Crystal  Space group  Theory  Result
Sc3Ta3O6(BO3)2  P-1  ML-r2SCAN  transverse sound velocity 3.52 km/s
CaCo3Ti2  P6/mmm  ML-r2SCAN  R at λ = 633 nm 53.9 %
Rb3SbCl4Br2  C2  ML-r2SCAN+rVV10  cell volume per atom 33.9 Å3/atom
K2CaCdSb2  Pmc2_1  ML-r2SCAN+rVV10  cell volume per atom 32.3 Å3/atom
Rb3Y(OH)6  R-3c  ML-r2SCAN shifted to the HSE06 gap  predicted absorption onset energy minus bandgap 0.093 eV
In3AlO  Pm-3m  ML-r2SCAN+rVV10  R at λ = 450 nm 76.7 %
Ca2Pd4MgAs3  P-4m2  ML-r2SCAN  R at λ = 550 nm 47.8 %
TbAmO3  P-1  ML-r2SCAN shifted to the HSE06 gap  real part of the refractive index for E ∥ c at 589 nm 2.18